Neural-network predictions for real and hypothetical materials:

Calculations on Hf5N5Zr [C2/m, No. 12] with ML-DFT (PBEsol) yield an electron-phonon resistivity at 300 K of 31.4 micro-ohm cm.
With ML-r2SCAN with HSE06 band edges, we obtain for a NiSi2/SiGe(100) Schottky contact (remark: this method failed a lab check) an n-type Schottky barrier height of 0.65 eV.
With ML-r2SCAN with HSE06 band edges, we obtain for a Sm dopant on an Al site in Al2Cu2S3Te [C2, No. 5] (remark: further charges may be stable; 4f levels left out) a (0/1-) charge transition level above the VBM of 2.22 eV.
Calculations on Br10Hg4Zn [R-3m, No. 166] with ML-r2SCAN+rVV10 yield an enthalpy of formation of -0.61 eV atom⁻¹.
Calculations on the SrF2(110)/LiCl(100) heterojunction, lattice match 2 with ML-r2SCAN+rVV10 with HSE06 band edges yield a VBM of SrF2 relative to LiCl of -2.32 eV.
Calculations on a (111) slab of AgPt3Sn5 [Ia-3, No. 206] with ML-r2SCAN+rVV10 yield a specific surface energy of 0.96 J/m2.
Calculations on CuOs in contact with amorphous Al2O3 with ML-r2SCAN meta-GGA (remark: a learned potential made the glass; this method failed a lab check) yield an EWF of 4.21 eV.
Calculations on Au3Bi6Pb4Sn8 [Cmmm, No. 65] with ML-r2SCAN+rVV10 yield a bulk elastic modulus of 56 GPa.
With ML-r2SCAN+U and HSE06, we obtain for KNp2O7Rb2 [P-1, No. 2] a high-frequency dielectric constant of 3.57.
Calculations on a neutral Zr vacancy in Ir2RuZr [C2/c, No. 15] (in the zirconium-rich limit) with ML-r2SCAN meta-GGA yield a formation energy E_f of 5.06 eV.
With ML-HSE06 hybrid DFT, we obtain for O6PbSrTe [P312, No. 149] a high-frequency dielectric constant of 3.45.
Calculations on a Cl dopant on a S site in Rb2S4TiZn [Fddd, No. 70] with ML-HSE06 hybrid DFT (remark: further charges may be stable) yield a (1+/0) charge transition level above the VBM of 2.15 eV.
With ML-r2SCAN+rVV10, we obtain for LuPS4 [P-1, No. 2] a me* of 0.98 mₑ.
With ML-r2SCAN with HSE06 band edges, we obtain for TaV2 on InP(001) (remark: this method failed a lab check) an n-type Schottky barrier height of 0.41 eV.
Calculations on a neutral Si vacancy in Al2Ca3Si2 [Immm, No. 71] (in the silicon-rich limit) with ML-r2SCAN meta-GGA yield a formation energy E_f of 2.52 eV.
With ML-HSE06 hybrid DFT, we obtain for CuGaSe4Si [I-4, No. 82] an estimated energy gap of 2.62 eV.
With ML-r2SCAN+rVV10, we obtain for Al3Sc(111)/Si2N2O(010) (remark: this method failed a lab check) an interface separation energy of 2.10 J/m2.
Calculations on a (001) slab of DyMgSb [I4/mmm, No. 139] with ML-RPBE yield a sulfur adsorption energy calculated with the RPBE functional of -1.54 eV.
With ML-r2SCAN meta-GGA, we obtain for an isolated Mo impurity in β-W a heat of solution with respect to the pure elemental solute of 0.04 eV.
Calculations on a TiCr2/CdZnTe2(110) Schottky contact with ML-r2SCAN meta-GGA yield an energy per unit interface area of 0.83 J/m2.
With ML-r2SCAN meta-GGA, we obtain for HfOTi2 [Cmmm, No. 65] a bulk elastic modulus of 167 GPa.
Calculations on a-BaTe (atomic ratio Ba:Te = 38:62) with ML-r2SCAN+rVV10 (remark: a learned potential made the glass) yield an energy of formation from the elements of -1.19 eV atom⁻¹.
With ML-DFT (PBEsol), we obtain for a (111) slab of PRb2 [P42/mnm, No. 136] a WF of 1.69 eV.
Calculations on Al21Li7Mg7Sc3 [P2, No. 3] with ML-r2SCAN meta-GGA yield a bulk elastic modulus of 62 GPa.
Calculations on P on C's site in Al4C3 [R-3m] with ML-r2SCAN with HSE06 band edges (remark: further charges may be stable) yield a (1+/0) charge transition level above the VBM of 2.12 eV.
Calculations on a single Ag ↔ Sb site swap in Ag2SbTi [P63/mmc, No. 194] (charge: 0) with ML-r2SCAN meta-GGA yield a formation energy of a pair of neighbouring anti-site defects of 1.20 eV.
Calculations on a Eu dopant on a Mg site in As3Mg2PSi2 [C2, No. 5] (growth conditions most conducive to defect formation) with ML-r2SCAN with HSE06 band edges (remark: further charges may be stable) yield a midgap formation energy of 1.54 eV.
With ML-r2SCAN meta-GGA, we obtain for a-SiO2/(Mg,In)Ox/a-HfO2 (Mg:In = 50:50 in the interlayer) (remark: a learned potential made the glass; this method failed a lab check; the HfO2 is largely crystalline) a change in threshold voltage of -0.265 V.
With ML-r2SCAN meta-GGA, we obtain for Li2AlSbS4 [P1] a shear modulus G of 15.6 GPa.
With ML-r2SCAN meta-GGA, we obtain for GeSe4Sr3 [R-3m, No. 166] a shear modulus G of 29.0 GPa.
With ML-r2SCAN+rVV10, we obtain for C16Cl28CoCrO24 [P21, No. 4] a me* of 35 mₑ.
Calculations on amorphous Al69Hf31 oxynitride with 46% N with ML-r2SCAN+rVV10 (remark: a learned potential made the glass) yield a mass density ρm of 5.71 g/cm^3.